| formula | functional | remark | hole barrier from the first layer into the second [eV] |
|---|---|---|---|
| InGaP (In content 56.25%)–ZnSeTe (Te content 31.25%) heterointerface on Si(001) | ML-HSE06 + spin-orbit coupling | this method failed a lab check | -0.13 |
| GaSb–InAlAs (In content 93.75%) heterointerface on GaAs(001) | ML-HSE06 + spin-orbit coupling | this method failed a lab check | 0.84 |
| Ge–SiGe (Ge content 34.375%) heterointerface on Si0.25Ge0.75(001) | ML-HSE06 + spin-orbit coupling | this method failed a lab check | 0.49 |
| Zn0.125Cd0.1875Mg0.6875Te–CdMgTe (Cd content 12.5%) heterointerface on CdTe(110) | ML-HSE06 + spin-orbit coupling | this method failed a lab check | 0.14 |
| GaAsSb (Sb content 50%)–In0.4375Al0.4375Ga0.125As heterointerface on InP(110) | ML-HSE06 + spin-orbit coupling | this method failed a lab check | 0.62 |
| AlGaP (Al content 81.25%)–InAlP (In content 75%) heterointerface on GaAs0.5625P0.4375(001) | ML-HSE06 + spin-orbit coupling | this method failed a lab check | -0.43 |
| In0.5Al0.5As0.625Sb0.375–AlGaSb (Al content 93.75%) heterointerface on Al0.1875Ga0.8125Sb(001) | ML-HSE06 + spin-orbit coupling | this method failed a lab check | -0.12 |
| InAlAs (In content 75%)–Hg0.5Mg0.5S0.5625Se0.4375 heterointerface on InP(001) | ML-HSE06 + spin-orbit coupling | this method failed a lab check | 1.00 |
| InGaAs (In content 50%)–HgMgS (Hg content 25%) heterointerface on AlAs(110) | ML-HSE06 + spin-orbit coupling | this method failed a lab check | 1.94 |
| InGaAs (In content 87.5%)–In0.5625Al0.1875Ga0.25As heterointerface on In0.25Ga0.75P(001) | ML-HSE06 + spin-orbit coupling | this method failed a lab check | 0.22 |
| MgSe–MgSTe (Te content 25%) heterointerface on InP(110) | ML-HSE06 + spin-orbit coupling | this method failed a lab check | -0.63 |
| MgSeTe (Te content 37.5%)–AlGaSb (Al content 87.5%) heterointerface on InP(001) | ML-HSE06 + spin-orbit coupling | this method failed a lab check | -1.64 |
| ZnCdSe (Zn content 43.75%)–In0.875Al0.0625Ga0.0625P heterointerface on Ge(110) | ML-HSE06 + spin-orbit coupling | this method failed a lab check | -0.34 |
| Zn0.9375Cd0.0625Se0.625Te0.375–InAlAs (In content 50%) heterointerface on InP(001) | ML-HSE06 + spin-orbit coupling | this method failed a lab check | -0.14 |
| In0.1875Al0.3125Ga0.5P/In0.8125Ga0.1875As0.0625P0.9375 on GaAs(001) | ML-HSE06 + spin-orbit coupling | this method failed a lab check | -0.22 |
| Ge–SiGe (Ge content 84.375%) heterointerface on GaAs(110) | ML-HSE06 + spin-orbit coupling | this method failed a lab check | 0.10 |